A fitted model's guesses for real and hypothetical materials:

When CaI2O6 (P21) is calculated with ML-r2SCAN meta-GGA, the highest polar longitudinal frequency is 856 cm-1.

We ran ML-r2SCAN meta-GGA on Y2CO5 (C2/c) and found that its highest polar longitudinal frequency is 1537 cm-1.

When Al2CaCl8 (P2/c) is calculated with ML-r2SCAN and r2SCAN+rVV10, the highest polar longitudinal frequency is 556 cm-1.

When ThNaKF6 (P-3) is calculated with ML-r2SCAN meta-GGA, the highest polar longitudinal frequency is 467 cm-1.